Machine-learning estimates, not calculations

At the estimated HSE level, the strontium-cadmium pair (SrHf–CdHf) in baddeleyite-type hafnium dioxide shows an association energy (positive means attraction) for Fermi level at the host's own trapped hole's level of 0.3 eV.